# A fitted model's guesses (not simulated directly)

When ordered K1.2Rb0.8TiTe2.6Se0.4 (space group Pmm2, no. 25) is calculated with ML-r²SCAN + SOC, the coefficient α of the SOC-induced valence-band spin splitting is 0.1150 eV Å. We ran ML-r²SCAN on Rh2PtGa (space group P4/mmm, no. 123) and found that its average sound velocity is 2.90 km s⁻¹. We ran ML-r²SCAN on Mg2SiGeO6 (space group R3c) and found that its highest polar LO phonon frequency is 903 1/cm. When W4CoIn3 (space group P4/mmm, no. 123) is calculated with ML-r²SCAN, the spin polarization of the current is 11 %. We ran ML-r²SCAN on Ti5CuSb3 (space group P63/mcm) and found that its ω_p,max is 3.09 eV. When CoAsSe2S2 (space group P-1, no. 2) (300 K) is calculated with ML-r²SCAN+rVV10, the polycrystalline lattice thermal conductivity (100 nm grain size) is 3.19 W/(m·K). We ran ML-r²SCAN+rVV10 shifted to the HSE06 gap on C3F11NO7P2Sc (space group P-1, no. 2) and found that its α at 589 nm (direct transitions only) is 0.0 per μm. When Y3ScSe6 (space group R3, no. 146) is calculated with ML-r²SCAN, the cohesive energy (E_coh) is 5.21 eV per atom. We ran ML-r²SCAN on the SrPt3 (102) surface (space group P4_2/mnm, no. 136) and found that its mean tensile surface stress (τ_11 + τ_22)/2 is 1.69 N/m. When HfTiAgAu (space group P4mm, no. 99) is calculated with ML-r²SCAN, the 44 component of the elastic stiffness tensor in Voigt notation is 83.8 GPa. When Pr3IrBr (space group Pnma, no. 62) is calculated with ML-r²SCAN, the cohesive energy (E_coh) is 5.22 eV per atom. When C19H16N2O2 (space group P-1, no. 2) is calculated with ML-r²SCAN+rVV10, the n-type DOS effective mass is 6.8 m0. We ran ML-r²SCAN on La3Ag3Ga8 (space group Cmme, no. 67) and found that its density ρ is 7.47 g/cm3. We ran ML-r²SCAN on Ta10MnSi3Ag3Pt2 (space group P-6) and found that its V/N is 16.7 A^3/atom. We ran ML-r²SCAN on a-In47Zr44Ni9 (remark: a learned potential made the glass) and found that its mean coordination number is 10.8. When Bi2Ge3S6 (space group R-3m) is calculated with ML-r²SCAN+rVV10 shifted to the HSE06 gap, the real part of the refractive index for E ∥ c at 589 nm is 5.43.